Within ML-r2SCAN, RhPd₈Ag₂ [C2/m, #12] is found to have an imaginary dielectric function ε2 (interband only) at 5 eV of 4.86. La₅Hf₄Pt [P4/mmm, #123] was studied in ML-r2SCAN, where its C66 equals 29.8 GPa. Hf₂PdSb [P2₁/m, #11] was studied in ML-r2SCAN, where its ΔEf with SOC equals -0.62 eV per atom. Ba₂SrO [P4mm, #99] was studied in ML-r2SCAN, where its imaginary dielectric function ε2 (interband only) at 0.75 eV equals 24.9. Within ML-r2SCAN, Ba₁₀Cu₅O₁₇ [P-1, #2] is found to have a width of the hyperbolic region of 0.347 eV. Within ML-r2SCAN+rVV10, BaPdAg [P4/nmm] is found to have a volume-normalized absorption cross section of a small nanosphere in water (400–700 nm) of 21.0 μm²/μm³. ErTi₂O₃ [I4/mmm, #139] was studied in ML-r2SCAN+U, where its E-modulus equals 232 GPa. Within ML-r2SCAN, Ni₄Al [I4/m, #87] is found to have a logarithmic volume derivative of the magnetic moment of 1.80. Within ML-r2SCAN, La2CoPt3Si4 [P-4m2] is found to have a ΔEf with SOC of -1.05 eV per atom. Within ML-r2SCAN+U, Cu₂Ni₉O₁₃ [Im-3, #204] is found to have a C12 of 138 GPa. InCo₁₁Al [Pm, #6] was studied in ML-r2SCAN, where its C33 equals 290 GPa. Ni6TiO8 [Fm-3m] was studied in ML-r2SCAN + SOC, where its spin splitting of the valence band equals 0.00 meV. Ba2Pd3RhIn4 [P-4m2] was studied in ML-r2SCAN, where its θD equals 152 K. Within ML-r2SCAN, La₁₇Zn₄In₂Bi₃ [C2/m, #12] is found to have a SOC-corrected cohesive energy of 3.57 eV per atom. Ba₂Sc₃Ta₃NbRhO₁₈ [P2₁, #4] was studied in ML-r2SCAN shifted to the HSE06 gap, where its birefringence at a wavelength of 589 nm equals 0.062. Ca3Hf2Nb3O13 [Pnma] was studied in ML-HSE06, on the structure from r2SCAN+U, of the electrons alone, at long wavelengths, where its refraction index equals 2.27.